Estimated by a model fitted to DFT

- film of Os(10$\bar{1}$0) (P6$_3$/mmc) on W$_2$C(101) (Pbcn): ML-predicted r²SCAN+rVV10 work per unit area to separate the interface into two free surfaces 5.2 J m-2
- film of Pd$_2$Si(0001) (P$\bar{6}$2m) on YOF(01$\bar{1}$2) (R$\bar{3}$m): ML-predicted r²SCAN+rVV10 (remark: this method failed a lab check: work of separation) work per unit area to separate the interface into two free surfaces 0.9 J m-2
- film of TiH$_2$(112) (I4/mmm) on Ag(100) (Fm$\bar{3}$m): ML-predicted r²SCAN+rVV10 work per unit area to separate the interface into two free surfaces 1.7 J m-2
- Pbcn Mo2C(010) on R32 Ga7Te10(01-12): ML-predicted r²SCAN+rVV10 (remark: this method failed a lab check: work of separation) work per unit area to separate the interface into two free surfaces 2.2 J m-2
- film of Pd$_3$Te$_2$(110) (Cmcm) on Pd(100) (Fm$\bar{3}$m): ML-predicted r²SCAN+rVV10 work per unit area to separate the interface into two free surfaces 2.6 J m-2
- film of MoC(11$\bar{2}$0) (P$\bar{6}$m2) on WC(10$\bar{1}$0) (P$\bar{6}$m2): ML-predicted r²SCAN+rVV10 work per unit area to separate the interface into two free surfaces 4.9 J m-2
- P4/mmm PdHg(101) on I4/mmm Ba2ZrO4(001): ML-predicted r²SCAN+rVV10 (remark: this method failed a lab check: work of separation) work per unit area to separate the interface into two free surfaces 0.7 J m-2
- Pnma BaBr2(101) on P4/mmm K2PdCl4(111): ML-predicted r²SCAN+rVV10 work per unit area to separate the interface into two free surfaces 0.3 J m-2
- film of CdTe(110) (F$\bar{4}$3m) on CdS(110) (F$\bar{4}$3m): ML-predicted r²SCAN+rVV10 work per unit area to separate the interface into two free surfaces 0.3 J m-2
- film of SrZrO$_3$(110) (Pm$\bar{3}$m) on RbSmS$_2$(10$\bar{1}$4) (R$\bar{3}$m): ML-predicted r²SCAN+rVV10 work per unit area to separate the interface into two free surfaces 0.9 J m-2
- tugarinovite-type MoO$_2$($\bar{1}$01)/V(110) interface: ML-predicted r²SCAN+rVV10 (remark: this method has passed no lab check, and failed one on pairs that react) reversible work per unit area to separate the interface into two free surfaces 4.6 J m-2
- film of Nb(110) (Im$\bar{3}$m) on BaCO$_3$(100) (Pnma): ML-predicted r²SCAN+rVV10 (remark: this method failed a lab check: work of separation) work per unit area to separate the interface into two free surfaces 1 J m-2